Estimated by a model fitted to DFT

interface between Y(0001) and Ca-terminated CaZrO3(010) | ML-r2SCAN+rVV10 (remark: this method failed a lab check: a work of adhesion's change between two substrates) | interface separation energy: 1.65 J m⁻²
Pnma HfSi(001) on R-3m MgAl2Se4(0001) | ML-r2SCAN+rVV10 (remark: this method failed a lab check: work of separation) | work of separation per unit area: 0.65 J m⁻²